Surrogate-model predictions

1. TaMoN(001) on NaCl(110): ML-r2SCAN+rVV10 (remark: this method failed a lab check: work of separation) work of separation 0.55 J m-2
2. Pd3S(111) on hexagonal NbN(10-11): ML-r2SCAN+rVV10 work of separation 3.66 J m-2
3. Zr5Si3(10-11) on tetragonal BaTiO3(210): ML-r2SCAN+rVV10 (remark: this method failed a lab check: work of separation) work of separation 2.39 J m-2
4. Nb3Te(111) on TiSe2(0001): ML-r2SCAN+rVV10 work of separation 2.01 J m-2